Estimates for ideal, clean interfaces

Crystal & Functional & Remark & Work of separation [J/m²] \\
\hline
bcc Na(100) on top of cubic TiCoSb(100) & ML-estimated r²SCAN+rVV10 & this method failed a lab check: work of separation & 1.2 \\
hexagonal Ti$_{5}$Si$_{3}$(10$\bar{1}$1) on top of cubic K$_{2}$Se(110) & ML-estimated r²SCAN+rVV10 & this method failed a lab check: work of separation & 1.1 \\